Surrogate-model predictions

formula	space group	case	theory	result
WSe2	P63/mmc	vanadium migration by the interstitial mechanism, bulk 2H, charge +2	estimated r2SCAN meta-GGA	migration barrier 1.48 eV
SiC	-	Sn atom at an interstitial site carrying total charge 0, 3C	surrogate HSE06	diffusion barrier 1.83 eV